Output of a DFT surrogate:

Within ML-DD-RSH-CAM with spin-orbit coupling, lithium barium sulfide (Li2BaS2) in P-3m1 is found to have a predicted E_gap of 4.54 eV.
Within ML-r²SCAN+rVV10, amorphous Ga77Mg13La10 oxide (remark: a learned potential made the glass) is found to have a mass per unit volume of 5.12 g cm⁻³.
Within ML-r²SCAN+rVV10 with HSE06 band edges, a V_Cu center in CdCuAgGeTe4 in I-4 (remark: further charges may be stable) is found to have a (0/-) acceptor level above the valence band of 0.04 eV.
Within ML-r²SCAN+U and HSE06, VLiBa2Se4S16 in P21 is found to have a total (electronic + ionic) dielectric constant of 8.8.
Within ML-r²SCAN+rVV10, the (211) surface of Gd3CuO in Pm-3m is found to have a surface energy γ of 1.25 J/m2.
Within ML-HSE, Ba2NiSi2O7 in P-421m is found to have a clamped-ion dielectric permittivity ε(∞) of 2.87.
Ti0.57Si0.43O2 glass was studied in ML-r²SCAN (remark: a learned potential made the glass), where its static dielectric constant ε0 equals 11.2.
Pm-3m NdHg(100) on I4mm Pb2ZrTiO6(100) [perovskite (110)] was studied in ML-r²SCAN+rVV10 with HSE06 band edges (remark: this method failed a lab check; 4f levels left out), where its barrier height ΦBn equals 0.50 eV.